formula, space group, method, result
Co3TbCl6, R3, ML-DFT-r2SCAN, electronic permittivity by r2SCAN 4.1
GeSnTe2, P21/c, ML-DFT-HSE06, electronic permittivity 17
SrRaO2, R-3m, ML-r²SCANh, electronic permittivity 3.6
vanadium(III) bromide (VBr3), P-1, ML-r²SCAN+U+rVV10 and HSE06, electronic permittivity 4.3